Estimates for ideal, clean interfaces

Pm-3m KMnF₃(111) covered by Fm-3m Rb₂Se(111) | estimated r2SCAN+rVV10 | interface separation energy 0.9 J m-2
Fm-3m Li₂Te(111) covered by P-3m1 SrMg₂As₂(0001) | estimated r2SCAN+rVV10 | interface separation energy 1.03 J m-2